Estimates, from a fitted model

# ML-estimated band gap energy [electron volts]; ML-estimated mean atomic volume [Å³]; ML-estimated characteristic Debye temperature [kelvin]; ML-estimated bulk modulus B [gigapascals]; ML-estimated formation enthalpy [eV/atom]
Cu0.55Ga0.14Ge0.86S2 (space group I-42d): 1.97 20.4 304 50 -0.48
NaInCl4: 4.86 27.5 168 14.0 -1.6
Cs2AgBi0.7Sb0.3Br6: 2.14 36.1 138 23.4 -1.2
Na0.5GePb0.95Ba0.8S4: 2.50 25.6 207 33.0 -1.1
Ho0.9Eu0.1TeI: 1.90 37.6 144 22.5 -1.6
In3AgAs2Se2: 0.50 27.4 204 51 -0.38
Na5YbMo4O16: 3.05 14.49 366 55 -2.4
BaZnSeO: 3.33 21.6 252 58 -2.0